Machine-learning estimates, not calculations

Compound  Theory  Remark  Work of separation [J/m²]
cubic HfN (100) on tetragonal Nb3B2 (100)  surrogate r2SCAN+rVV10  -  3.76
tetragonal FePd (001) on cubic ZrC (100)  surrogate r2SCAN+rVV10  -  3.55
rhombohedral Bi (0001) on monoclinic Ba2Bi2O5 (10-1)  surrogate r2SCAN+rVV10  this method failed a lab check: work of separation  0.35
orthorhombic CaAg (001) on orthorhombic Sr2Ta2O7 (010)  surrogate r2SCAN+rVV10  this method failed a lab check: work of separation  1.1